Neural-network predictions for known or invented materials (not simulated directly):

With ML-hybrid DFT (HSE06), we obtain for SrMg5S6 in #12 a high-frequency relative permittivity of 4.9.
Calculations on the Ca2CoF7 (001) surface in #62 with ML-DFT (r2SCAN) yield an ionization potential of 7.8 eV.
Calculations on amorphous Si-Zn-Hf-O-N (cation ratio Si:Zn:Hf = 43:33:24, N/(N+O) = 0.47) with ML-DFT (r2SCAN) (remark: a learned potential made the glass) yield a total dielectric constant (electronic + ionic) of 13.
Calculations on a N-for-O substitution in Ag2Zr(SeO3)2F2 in #64 with ML-r²SCAN with HSE06 band edges (remark: further charges may be stable) yield a transition level ε(0/1+) measured from the VBM of 0.6 eV.
Calculations on In0.8125Ga0.1875As/Zn0.9375Mg0.0625S0.3125Se0.6875 on GaAs(110) with ML-HSE06 + SOC (remark: this method failed a lab check) yield a VBO (In0.8125Ga0.1875As relative to Zn0.9375Mg0.0625S0.3125Se0.6875) of 1.5 eV.
With ML-r²SCAN+rVV10 with HSE06 band edges, we obtain for a Ta (110) coating on LiF (110) (rock salt type) an n-type barrier height of 4.9 eV.
Calculations on Mg8TeS7 in F-43m (at 300 K) with ML-r²SCAN+rVV10 yield a lattice thermal conductivity κl in the absence of isotopic disorder of 14 W m⁻¹ K⁻¹.
Calculations on Sr3Fe/SiO2 with ML-DFT (r2SCAN) (remark: a learned potential made the glass; this method failed a lab check) yield an EWF of 2.9 eV.